Surrogate-model predictions

formula  theory  remark  work of separation W$_{sep}$ [J m⁻²]
Cr$_{2}$AlC (0001) [P6$_{3}$/mmc]/CaSe (100) [Fm$\bar{3}$m] stack  ML-r²SCAN+rVV10  this method failed a lab check: work of separation  1.4
Al (111) in contact with β-NaFeO2-type LiGaO$_{2}$ (010)  ML-r²SCAN+rVV10  this method failed a lab check: a work of adhesion's change between two substrates  1.5
CaHI (001) [P4/nmm]/GaO$_{2}$H (100) [Pnma] stack  ML-r²SCAN+rVV10  -  0.2
Ag$_{3}$Sn (001) [Pmmn]/V$_{2}$AlC (0001) [P6$_{3}$/mmc] stack  ML-r²SCAN+rVV10  -  3.5
Au(001) on NbB(111) (CrB structure)  ML-r²SCAN+rVV10  this method has passed no lab check, and failed one on pairs that react  3.3
BaNbO$_{3}$ (111) [Pm$\bar{3}$m]/Ti$_{3}$InN (100) [Pm$\bar{3}$m] stack  ML-r²SCAN+rVV10  -  2.3
Ru (10$\bar{1}$0) [P6$_{3}$/mmc]/Ti$_{2}$AlN (0001) [P6$_{3}$/mmc] stack  ML-r²SCAN+rVV10  -  6.2
SrMoO$_{4}$ (001) [I4$_{1}$/a]/MgAs$_{4}$ (100) [P4$_{1}$2$_{1}$2] stack  ML-r²SCAN+rVV10  -  0.4
Pnma FeB(001) on P21/c Ca3WO6(001)  ML-r²SCAN+rVV10  this method failed a lab check: work of separation  1.8
Fe (110) in contact with Sr-terminated orthorhombic perovskite-type SrHfO$_{3}$ (010)  ML-r²SCAN+rVV10  this method failed a lab check: a work of adhesion's change between two substrates  1.5
Li (110) [Im$\bar{3}$m]/Al$_{2}$O$_{3}$ (01$\bar{1}$2) [R$\bar{3}$c] stack  ML-r²SCAN+rVV10  this method failed a lab check: work of separation  1.2
P4/mbm Ta3B2(100) on I41/amd YSi2(103)  ML-r²SCAN+rVV10  -  3.2
Pbcn AlTaO4(010) on Fm-3m KCl(110)  ML-r²SCAN+rVV10  -  0.5
I4/m Nb4N5(100) on P4/nmm LaOBr(001)  ML-r²SCAN+rVV10  this method failed a lab check: work of separation  0.6
P63/mcm Ti5Si3(10-11) on Fm-3m YB12(110)  ML-r²SCAN+rVV10  -  4.5
LiC (101) [Immm]/BiNbO$_{4}$ (110) [Pnna] stack  ML-r²SCAN+rVV10  -  0.8
P63/mmc Ru(0001) on Fd-3m Bi2Ru2O7(111)  ML-r²SCAN+rVV10  -  2.8
CaSe (100) [Fm$\bar{3}$m]/La$_{2}$O$_{2}$Se (0001) [P$\bar{3}$m1] stack  ML-r²SCAN+rVV10  -  0.6
PtSn$_{2}$ (111) [Fm$\bar{3}$m]/Ti$_{2}$AlC (0001) [P6$_{3}$/mmc] stack  ML-r²SCAN+rVV10  -  2.9
I-42d ZnSnP2(110) on Pnma CaH2(011)  ML-r²SCAN+rVV10  -  1.3
Pm-3m TiTc(110) on Pnnm In4Te3(010)  ML-r²SCAN+rVV10  this method failed a lab check: work of separation  1.3
MoO$_{2}$ (10$\bar{1}$) [P2$_{1}$/c]/Ba$_{2}$ZnN$_{2}$ (110) [I4/mmm] stack  ML-r²SCAN+rVV10  this method failed a lab check: work of separation  1.2
F-43m BeS(110) on P2/c ScTaO4(010)  ML-r²SCAN+rVV10  -  0.6
FePt (100) [P4/mmm]/Hf$_{2}$Te (001) [C2/m] stack  ML-r²SCAN+rVV10  -  2.6
P-3m1 PdTe2(0001) on P63/mmc Co(10-10)  ML-r²SCAN+rVV10  -  2.1
V$_{3}$B$_{4}$ (112) [Immm]/CaAgAs (10$\bar{1}$0) [P$\bar{6}$2m] stack  ML-r²SCAN+rVV10  this method failed a lab check: work of separation  2.6
I41md TaAs(101) on Pm-3n Mo3Ge(111)  ML-r²SCAN+rVV10  -  3.9
P-3m1 Ti2O(0001) on Pca21 HfO2(100)  ML-r²SCAN+rVV10  this method failed a lab check: work of separation  3.2
Zr (0001) [P6$_{3}$/mmc]/TmAu (111) [Pm$\bar{3}$m] stack  ML-r²SCAN+rVV10  -  2.8
Zr (0001) [P6$_{3}$/mmc]/ScTe (10$\bar{1}$1) [P6$_{3}$/mmc] stack  ML-r²SCAN+rVV10  -  2.4
TiIr$_{3}$ (100) [Pm$\bar{3}$m]/Ag (100) [Fm$\bar{3}$m] stack  ML-r²SCAN+rVV10  -  3.4
MoSi$_{2}$ (110) [I4/mmm]/TmMg (100) [Pm$\bar{3}$m] stack  ML-r²SCAN+rVV10  -  3.2